Within ML-HSE06 hybrid DFT, SrSO4 (Cmce) is found to have a Δn of 0.045.
Within ML-r2SCAN meta-GGA, KNaGa$_{2}$O(AsO$_{4}$)$_{2}$ (Pnma, no. 62) is found to have a ZPVE of 70.0 meV/atom.